| crystal | space group | theory | average volume per atom [Å³/atom] |
|---|---|---|---|
| NbTe6Ge6 | P6/mmm | ML-DFT-r2SCAN | 27.2 |
| Au$_{4}$PF | I4$_{1}$/amd | ML-r²SCAN+rVV10 | 18.5 |